Estimates, from a fitted model

For each compound: ML-estimated mean atomic volume [Å³ per atom]; ML-estimated bulk modulus [GPa]
I4/mmm Cs2Sm2Ti3O10 is 14.3 99
C3ClLi9OPdS is 12.8 46.3
Cl3DyH12O6 is 11.2 24.3
H6HfLi2O6 is 8.6 46.8
SrCaV2O7 is 14.0 64
Cs6CuI8 is 48 11.4
As2Ga2Sr is 24 60
CrCa5O6 is 13.3 122